Rough figures, taken from calculations and perturbed at random

At the approximate HSE06 level, Sr at a site normally held by Zr adjacent to Nb occupying one Zr site in monoclinic ZrO2 (remark: the host may rearrange around Nb_Zr–Sr_Zr(+2); a lower state of Nb_Zr–Sr_Zr(+2) may be missing; the host may rearrange around Nb_Zr–Sr_Zr(+1)) shows a transition level above valence band (+2/+1) of 0.27 eV.

According to approximate HSE06, substitutional gallium on the arsenic sublattice paired with nitrogen at an arsenic site in zinc-blende GaAs has a E(0/-1) − E_VBM of 0.7 eV.

At the approximate HSE06 level, the B_C-P_C pair in 4H-SiC in P63mc shows a position of the +1/0 level above the VBM of 0.88 eV.